I41/amd Mg2NF(001) on P-4m2 HgCdTe2(001) [zincblende (100)] was studied in ML-r²SCAN+rVV10 with HSE06 band edges, where its valence offset (film less substrate) equals -0.60 eV.
Within ML-r²SCAN+rVV10 with HSE06 band edges, the monoclinic InNbO4(010)/monoclinic Bi2Se3O10(110) heterojunction is found to have a valence offset (film less substrate) of 0.17 eV.
Sc3HfAl8 (space group P3m1) was studied in ML-r²SCAN, where its formation energy equals -0.50 eV/atom.
The (110) face of Sb3AsSe5S (space group C2/m) was studied in ML-r²SCAN+rVV10, where its surface energy equals 0.26 J/m2.
Within ML-r²SCAN, amorphous Si81Ta19 oxide (remark: a learned potential made the glass) is found to have a static dielectric constant of 5.28.
Within ML-r²SCAN+rVV10, the (100) face of Cs2Mg2Be3F12 (space group P2_13) is found to have a surface energy of 0.62 J/m2.
Within ML-r²SCAN+rVV10 with HSE06 band edges, the scheelite-type SrZnF4(001)/orthorhombic Zn2SnO4(001) [spinel (100)] heterojunction is found to have a valence offset (film less substrate) of -2.89 eV.
Within ML-r²SCAN, a-Zn17.8La10.9W7Sn3.1O61.2 (remark: a learned potential made the glass) is found to have a static dielectric constant of 18.0.